Surrogate-model predictions

| Formula | Functional | Work of separation W_sep [J m-2] |
|---|---|---|
| hexagonal NbN(10-12) with a TiAlN2(001) [rock salt (100)] overlayer | ML-estimated r2SCAN+rVV10 | 3.74 |